ML-DFT (r2SCAN) gives rhodium containing dissolved molybdenum at 450 kelvin an intergranular segregation free energy of -0.17 eV.